| Crystal | Space group | System | Theory | Remark | Result |
|---|---|---|---|---|---|
| VCoSi on c-BN(110) | - | - | ML-r2SCAN | - | interfacial energy 4.31 J/m² |
| Cd$_x$Mg$_{1-x}$Se (x = 0.25)/AlAs$_{1-x}$Sb$_x$ (x = 0.0625) interface, strained to InP (001) | - | - | ML-HSE06+SOC | this method failed a lab check | CBO (second layer − the first layer) 0.10 eV |
| orthorhombic AcAl$_3$CaO$_7$ | Pbam | - | ML-r2SCAN | - | electron effective mass 0.46 m_e |
| monoclinic GaMgO$_5$V | P2$_1$/c | Al on the Ga site (Al$_{Ga}$) | ML-r2SCAN with HSE06 band edges | further charges may be stable | trap level E$_t$ − E$_v$ (0/1−) 4.48 eV |
| amorphous antimony-tellurium-selenium-sulfur (15 at.% Sb, 15 at.% Te, 60 at.% Se and 10 at.% S) | - | - | ML-r2SCAN | a learned potential made the glass | static relative permittivity 19.1 |
| cubic Al$_2$FeO$_4$(111) slab | Fd$\bar{3}$m | from the bulk band edges | ML-r2SCAN | - | ionization energy 4.20 eV |
| tetragonal Br$_{10}$FeLa$_6$ | P4$_1$ | - | ML-r2SCAN+rVV10 | - | effective mass of holes 7.5 m_e |
| amorphous Si-B-Ca-O (cation ratio Si:B:Ca = 70:22:8) | - | - | ML-r2SCAN+rVV10 | a learned potential made the glass | volumetric mass density 2.23 g/cm³ |
| bismuth (0001)–magnesium titanate (10$\bar{1}$4) (ilmenite structure) interface | - | - | ML-r2SCAN+rVV10 with HSE06 band edges | - | Schottky barrier Φ$_n$ 1.21 eV |
| cubic Cl$_6$Cs$_2$NaSb | Fm$\bar{3}$m | - | ML-r2SCAN+U+rVV10 | - | effective mass of holes 2.19 m_e |
| zirconium carbide (100)/ML MoSSe (Se side down) junction | - | - | ML-r2SCAN+rVV10 with HSE06 band edges | this method failed a lab check | Schottky barrier Φ$_n$ 0.47 eV |
| triclinic LaP$_{10}$Sc$_2$V$_4$(10$\bar{1}$) slab | P1 | - | ML-r2SCAN | - | work function Φ 4.52 eV |
| amorphous zinc-arsenic-selenium (17 at.% Zn, 14 at.% As and 69 at.% Se) | - | - | ML-r2SCAN+rVV10 | a learned potential made the glass | E 19.2 GPa |
| tetragonal LuNaO$_2$ | I$\bar{4}$2d | - | ML-r2SCAN | without LO-TO splitting | highest phonon wavenumber at q = 0 (without LO–TO splitting) 576 cm-1 |
| interface between crystalline Ni$_3$Ti and amorphous alumina, with 7 interfacial O atoms per nm² | - | - | ML-r2SCAN | a learned potential made the glass | unrelaxed W$_{ad}$ 3.08 J/m² |
| trigonal F$_6$NiRbSc | P$\bar{3}$1c | - | ML-r2SCAN+U | - | effective mass of holes 41 m_e |